Surrogate-model predictions

tetragonal Ba$_2$Nb$_5$O$_9$ (001) with a hexagonal WC (11-20) overlayer; surrogate r2SCAN+rVV10; ideal work of separation 2.02 J/m²
cubic AlAs (100) with a tetragonal Sr$_3$Ti$_2$O$_7$ (001) overlayer; surrogate r2SCAN+rVV10; ideal work of separation 1.64 J/m²
tetragonal TlAlF$_4$ (001) with a cubic Nb$_3$Ge (100) overlayer; surrogate r2SCAN+rVV10 (remark: this method failed a lab check: work of separation); ideal work of separation 0.92 J/m²
I4/mmm In(101) on Fm-3m Al(110); surrogate r2SCAN+rVV10; ideal work of separation 1.23 J/m²
Pbam Y4C5(110) on P4/mmm TiAl(101); surrogate r2SCAN+rVV10; ideal work of separation 2.53 J/m²
orthorhombic Cs$_2$P$_3$ (111) with a cubic TiPtSn (110) overlayer; surrogate r2SCAN+rVV10; ideal work of separation 1.04 J/m²
cubic ErAuSn (110) with a cubic HoTl (100) overlayer; surrogate r2SCAN+rVV10 (remark: this method failed a lab check: work of separation); ideal work of separation 2.46 J/m²
Co(0001) on CoSi2(111) (fluorite structure); surrogate r2SCAN+rVV10 (remark: this method has passed no lab check, and failed one on pairs that react); ideal work of separation 3.85 J/m²